Machine-learning estimates, not calculations

bulk 2H-MoS2, Re_Mo substitution paired with tungsten replacing a molybdenum atom | ML-predicted HSE06 | binding energy of the pair in charge state +1: -0.19 eV
wurtzite GaN, Sn atom occupying a Ga site paired with a F atom at an interstitial site | estimated HSE06 | binding energy with the Fermi level at mid-gap: 0.62 eV